Formula & Space group & System & Theory & Result \\
\hline
Y4In2Ga15Pt11 & F-43m & - & ML-r²SCAN & bare plasma frequency ω_pl 3.11 eV \\
PrGaB2O6 & R-3, No. 148 & (10-11)-oriented surface & an ML model of the study of adsorption in HSE06 (starting from r²SCAN's structures) & ΔE_ads(H2O) at the HSE06 level -0.91 eV \\